Machine-learning estimates for real and hypothetical materials (not calculations)

monoclinic GaIn2Ag3O6 (C2/m) by ML-r2SCAN -> electronic permittivity 5.32
MgCaSe2 (Pmn21) by ML-r2SCANh -> electronic permittivity 4.64
trigonal YAl2B2O9H3 (P3) by ML-r2SCAN -> electronic permittivity 2.93
trigonal Mo3RbBr3Cl4 (P-31c) by ML-HSE06 -> electronic permittivity 3.69
monoclinic YFeScReO6 (Pc) by ML-HSE06 -> electronic permittivity 5.62
orthorhombic GeMoO5 (Pnma) by ML-r2SCAN -> electronic permittivity 3.88
rhombohedral Cd3V2O8 (R3) by ML-r2SCAN -> electronic permittivity by r2SCAN 4.18
rhombohedral MgHgTeSe (R3m) by ML-r2SCAN -> electronic permittivity by r2SCAN 7.97
Li2MnSiS4 (Pna21) by ML-r2SCAN -> electronic permittivity 4.33
tetragonal SnCaO3 (I4/mcm) by ML-HSE06 -> electronic permittivity 3.72
Cs4InAlBi4 (Pnma) by ML-r2SCAN -> electronic permittivity by r2SCAN 7.65
hexagonal OsCs3O6 (P6_3/mmc) by ML-r2SCAN -> electronic permittivity 3.42
triclinic Ru3Na2Rb4N2O7 (P-1) by ML-r2SCAN -> electronic permittivity by r2SCAN 4.20
Pb2ZrGe2O7 (P-421m) by ML-HSE06 -> electronic permittivity 4.25
Pb3ZrNa2O9 (C2) by ML-HSE06 -> electronic permittivity 4.37
InTi6SbO16 (C2/m) by ML-PBEsol+U, on the structure from r2SCAN+U -> electronic permittivity 6.26